These calculated values have been blurred a little, so none is exact.

Note on a La2Si2O7(011)/BiAlO3(11-20) stack: conduction-band offset (La2Si2O7 minus BiAlO3) with approximate r²SCAN+rVV10 with HSE06 band edges is about 3.1 eV.
Note on the (La_Hf + Mg_Hf) complex in HZO (HfZrO4) (Pc, ordered alloy phase) (remark: the host may rearrange around Mg_Hf(+1); a lower state of Mg_Hf(+1) may be missing): pairing energy for La_Hf^{1-} + Mg_Hf^{1+} → (La_Hf-Mg_Hf)^{0} (energy cost of separating the pair) with approximate HSE06 is about 1.43 eV.
When the GaN(000-1)–NbC interface (remark: this method failed its lab check) is treated with approximate r²SCAN with HSE06 band edges, the hole injection barrier is 1.94 eV.
For vacancy-mediated Al diffusion on the Ti sublattice in rutile titanium dioxide (charge state -5) (remark: The guest and the vacancy have formal charges of one sign, so they may repel, and be kept together only by the definition), the max. ETS over solute jumps expected from approximate r2SCAN is about 1.3 eV.
In this work, the energy difference ΔE (substitutional site in the 2nd Ge atomic plane minus main interfacial site) for tellurium occupying the germanium site at the interface of GaAs grown on (001)-oriented germanium (1.55×10¹⁴ atoms/cm²) at the approximate HSE06 level is -0.08 eV.
